According to ML-r2SCAN, YMgBiTeO₈ in Cmmm has a ΔHf of -1.9 eV atom⁻¹. At the ML-r2SCAN+rVV10 level, KNa₂Te₂Au in R-3c shows a ΔHf of -0.9 eV atom⁻¹.